Surrogate-model predictions for materials that may not exist:

PtCuKS3 (Cmcm) by ML-HSE06 -> predicted bandgap energy 0.95 eV
AlAg5F8 (I-4m2) by ML-HSE06 -> predicted bandgap energy 2.39 eV
Ti6BS13Cl (R3) by ML-HSE06+D3 -> predicted bandgap energy 1.13 eV
Y2GeUO8 (I-4) by ML-GW (G₀W₀@r²SCAN) -> predicted bandgap energy 4.01 eV
TiAl2Ac2SrO9 (P3m1) by ML-DD-r²SCANH with spin-orbit coupling -> predicted bandgap energy 5.35 eV
Hf8CuMg7F48 (R-3) by ML-PBE0 -> predicted bandgap energy 5.51 eV
Ni3Ge2Si2 (C2/m) by ML-HSE06 -> predicted bandgap energy 0.00 eV
Ag2Cu2NbHfSe6 (Pbcm) by ML-HSE06 -> predicted bandgap energy 0.23 eV